# Estimates from a network trained on simulations for known or invented materials

Within ML-r2SCAN+rVV10 with HSE06 band edges, CaO2(001) on top of AgAlSe2(110) is found to have a valence offset (film less substrate) of -1.0 eV. Pt(001) on a B-terminated W2B(001) substrate was studied in ML-r2SCAN+rVV10 (remark: this method failed a lab check), where its work of separation equals 4.8 J/m².